Output of a DFT surrogate:

Within ML-r²SCAN, the amorphous SiO₂/HfO₂ interface modified by an oxide layer of 50 at.% Sc and 50 at.% W on a cation basis (remark: a learned potential made the glass; this method failed a lab check; the HfO2 is largely crystalline) is found to have a Vth shift of -0.140 V.
PdSe₂O₆(110) surface [P2₁/c, no. 14] was studied in ML-r²SCAN, where its ionisation energy equals 7.60 eV.
a film of cubic AlP (110) on orthorhombic Sr₂SnS₄ (010) was studied in ML-r2SCAN+rVV10 with HSE06 band edges, where its valence band offset (AlP relative to Sr₂SnS₄) equals 0.91 eV.
the VRh₃/c-BN (110) interface was studied in ML-r²SCAN, where its areal energy density of the interface equals 3.77 J m-2.